# Surrogate-model predictions for real and hypothetical materials

ML-r²SCAN shifted to the HSE06 gap+SOC predicts that Cs3H7Pd (space group P4/mbm) has an estimated absorption onset relative to the band gap of 0.190 eV.